Surrogate-model predictions

ML-predicted r2SCAN+rVV10 gives hexagonal CdS (0001)B covered by rhombohedral NaYS2 (0001) a work of separation of 0.99 J/m².